Task: estimate the ML-DFT (r2SCAN) result for AsS4W2 (space group C2/c).
Answer: shear modulus μ 30.3 GPa